Neural-network predictions (not calculations):

Q: What does ML-r²SCAN+rVV10 give for rhombohedral Cs7Sc7Tl16PdCl46 (space group R-3)?
A: The electron effective mass is 15.3 m_e.

Q: What does ML-r²SCAN give for BaZn4O5 (space group I-4)?
A: The r2SCAN electronic dielectric constant is 4.34.

Task: estimate the ML-HSE06 + spin-orbit coupling result for MgS0.0625Se0.9375/InP on In0.75Al0.25As(001) (remark: this method failed a lab check).
Answer: conduction-band edge of InP above that of MgS0.0625Se0.9375 -0.85 eV

Task: estimate the ML-r²SCAN result for amorphous Fe61Ta10B29 (remark: a learned potential made the glass).
Answer: formation energy -0.03 eV per atom